Properties predicted by machine learning for known or invented materials (not first-principles results):

We ran ML-r2SCAN+rVV10 on the (0 0 1) face of MgYGaGeO$_6$ (Pm) and found that its surface energy σ is 1.59 J m⁻². When MnSi on an O-terminated diamond(100) substrate is calculated with ML-r²SCAN, the interfacial energy is -0.93 J m⁻². When Re$_3$Ru in contact with a-ZrO$_2$ is calculated with ML-r²SCAN (remark: a learned potential made the glass; this method failed a lab check), the EWF is 4.32 eV. When Bi(SeO$_3$)Cl (Pnma) is calculated with ML-r²SCAN, the formation energy per atom is -1.12 eV/atom. When Ba4Hf2AsSe2S7 (P21) is calculated with ML-r2SCAN+rVV10, the m$_h$ is 1.99 mₑ. We ran ML-r2SCAN+rVV10 on amorphous tantalum hafnium tungsten oxide (Ta$_{0.89}$Hf$_{0.08}$W$_{0.03}$O$_{2.475}$) (remark: a learned potential made the glass) and found that its modulus of elasticity is 92 GPa. We ran ML-r²SCAN on chromium(III) sulfide (R$\bar{3}$) (for T = 300 K) and found that its lattice thermal conductivity κ$_l$ in the absence of isotopic disorder is 15.0 W/(m K). When amorphous Si85Al11Mg4 oxide is calculated with ML-r²SCAN (remark: a learned potential made the glass), the formation energy is -2.93 eV/atom. We ran ML-HSE06 on Mg$_2$TeO$_4$ (P4$_1$22) and found that its ε$_∞$ is 3.54. We ran ML-r2SCAN+U on Ca6VO8 (Fm-3m) (at 300 K) and found that its lattice thermal conductivity κ$_l$ in the absence of isotopic disorder is 7.3 W/(m K). When the (10-11) surface of BaV2O6 (P-31m) is calculated with ML-r²SCAN, the surface energy σ is 0.39 J m⁻². When the (100) surface of Si3PH9 (P21/c) is calculated with ML-r2SCAN+rVV10, the surface energy σ is 0.07 J m⁻². When the (1 1 0) face of Ca$_2$CuF$_6$ (Cmce) (from the bulk band edges) is calculated with ML-HSE06, the IP is 8.37 eV. When the (100) surface of Rh5Zn6 (Immm) is calculated with ML-r²SCAN, the electron work function is 4.67 eV. We ran ML-HSE06 on Y incorporated on the Ba sublattice (Y$_{Ba}$) in BaSrZn$_2$O$_2$Se$_2$ (P3m1) (remark: further charges may be stable) and found that its (0/1+) level relative to the valence band maximum is 3.15 eV. We ran ML-HSE06 on Li incorporated on the Zn sublattice (Li$_{Zn}$) in Zn$_2$Si$_2$SbAs$_3$ (C2) (remark: further charges may be stable) and found that its (1-/0) level relative to the valence band maximum is 0.02 eV. When Cr incorporated on the Ga sublattice (Cr$_{Ga}$) in La$_2$GaN$_3$ (C2/c) is calculated with ML-HSE06 (remark: further charges may be stable), the (1-/0) level relative to the valence band maximum is 2.28 eV. We ran ML-r2SCAN with HSE06's shift on a-AlCaON (40.5 at.% Al, 4 at.% Ca, 37.2 at.% O and 18.3 at.% N) (remark: a learned potential made the glass; this method failed a lab check) and found that its estimated Tauc optical gap is 4.45 eV. When YMnAlS$_4$ (Imma) (temperature: 300) is calculated with ML-r2SCAN+rVV10, the direction-averaged phonon thermal conductivity of the isotopically pure crystal at 300 K from the Boltzmann transport equation with r2SCAN is 3.9 W/(m K). When FeInO4·H2O (C2/c) is calculated with ML-r2SCAN+U, the formation energy per atom is -1.41 eV/atom. We ran ML-PBEsol+SOC on Cu$_3$Ag (Pm$\bar{3}$m) and found that its resistivity ρ at 300 K is 2.50 uOhm cm. We ran ML-r²SCAN on SrHf$_4$VCu$_3$O$_{13}$ (R3m) and found that its m$_e$* is 6.8 mₑ. When Cd3SeS2 (Fdd2) is calculated with ML-r2SCAN and r2SCAN+rVV10, the ε$_∞$ is 5.84. When Co-Y-Mo amorphous alloy (29 at.% Y and 6 at.% Mo, balance Co) is calculated with ML-r²SCAN (remark: a learned potential made the glass), the volumetric mass density is 6.92 g/cc. When O vacancy hopping in Mg$_6$PtO$_8$ (Fm$\bar{3}$m) (ion charge: -2, path: the easiest) is calculated with ML-r2SCAN on a learned potential's paths, the migration barrier E$_m$ is 2.02 eV. We ran ML-r²SCAN on TiSb in contact with a-Al$_2$O$_3$ (remark: a learned potential made the glass; this method failed a lab check) and found that its EWF is 4.14 eV. We ran ML-HSE06 on the (101) surface of ErPO4 (I41/amd) (from the bulk band edges) (remark: 4f levels left out) and found that its IP is 6.60 eV. We ran ML-r2SCAN+rVV10 on amorphous aluminum zirconium hafnium yttrium oxide (Al$_{0.45}$Zr$_{0.39}$Hf$_{0.12}$Y$_{0.04}$O$_{1.755}$) (remark: a learned potential made the glass) and found that its formation energy is -3.50 eV/atom. When the (1 0 $\bar{2}$) face of Tm$_2$SnO$_5$ (P2$_1$/c) is calculated with an ML model of the study of adsorption in HSE06+D4 (starting from r2SCAN's structures), the CO adsorption energy (HSE06+D4) is -0.78 eV. When 2L-Pt$_2$TlS$_3$ is calculated with ML-r2SCAN+rVV10 (remark: this method failed a lab check), the interlayer separation energy is 0.486 J m⁻². We ran ML-r²SCAN on LiZr2I4Pd2In3 (Immm) and found that its modulus of rigidity (G) is 11.2 GPa. We ran ML-r2SCAN+rVV10 on Bi$_2$Te$_3$ monolayer on an Ag(111) electrode and found that its unrelaxed work of separation W$_{sep}$ is 0.80 J m⁻².